Estimated by a model fitted to DFT

{"formula": "zincblende SiC", "case": "arsenic incorporated on the silicon sublattice neighboring phosphorus incorporated on the carbon sublattice", "xc": "surrogate HSE06 hybrid DFT", "remark": "shallow levels aren't counted", "transition level above valence band (+2/+1) [eV]": 1.91}
{"formula": "monoclinic HfO2", "sg": "P21/c", "case": "Si on O's site next to interstitial Cu", "xc": "estimated HSE06 hybrid DFT", "remark": "shallow levels aren't counted", "transition level above valence band (+5/+3) [eV]": 2.46}
{"formula": "h-BN", "sg": "P6_3/mmc, No. 194", "case": "beryllium incorporated on the boron sublattice neighboring selenium incorporated on the nitrogen sublattice", "xc": "ML-HSE06 hybrid DFT", "remark": "shallow levels aren't counted", "transition level above valence band (+1/0) [eV]": 0.33}
{"formula": "wurtzite GaN", "sg": "P6_3mc, No. 186", "case": "interstitial beryllium atom neighboring an interstitial chlorine atom", "xc": "estimated HSE06 hybrid DFT", "remark": "shallow levels aren't counted", "transition level above valence band (+3/+2) [eV]": 1.32}
{"formula": "beta-Ga2O3", "sg": "C2/m", "case": "Mg on Ga's site next to Sr on Ga's site", "xc": "ML-predicted HSE06 hybrid DFT", "remark": "shallow levels aren't counted", "transition level above valence band (0/-1) [eV]": 1.17}
{"formula": "alpha-quartz GeO2", "case": "chlorine incorporated on the oxygen sublattice neighboring hafnium incorporated on the germanium sublattice", "xc": "ML-predicted HSE06 hybrid DFT", "remark": "shallow levels aren't counted", "transition level above valence band (+1/0) [eV]": 5.1}
{"formula": "monoclinic ZrO2", "sg": "P2_1/c, No. 14", "case": "gallium incorporated on the zirconium sublattice neighboring a native oxygen interstitial", "xc": "estimated HSE06 hybrid DFT", "remark": "shallow levels aren't counted", "transition level above valence band (+2/+1) [eV]": 0.54}